Surrogate-model predictions

I4/mcm Hf2Si(001) on Fm-3m NaI(110) by ML-estimated r²SCAN+rVV10 (remark: this method failed a lab check: work of separation) => work of separation (WoS) 0.8 J/m^2
BaMg2As2(0001) (P-3m1)/calcium tungstate (001) (I41/a) interface by ML-estimated r²SCAN+rVV10 => work of separation (WoS) 0.9 J/m^2
strontium(001)/silicon nitride (0001) (β-silicon nitride structure) interface by ML-estimated r²SCAN+rVV10 (remark: this method failed its lab check) => interfacial cleavage energy 1.8 J/m^2
chromium nitride (100) (Fm-3m)/strontium stannate (010) (Pnma) interface by ML-estimated r²SCAN+rVV10 => work of separation (WoS) 2.9 J/m^2